Estimates, from a fitted model

# ML-estimated elastic stiffness constant C11 [gigapascals]; ML-estimated tensile modulus [GPa]; ML-estimated linear thermal expansion coefficient [10⁻⁶/K]; ML-estimated volume per atom [Å³ per atom]; ML-estimated melting point [kelvins]
SnCl4 = 15.8 12 28.6 31.7 290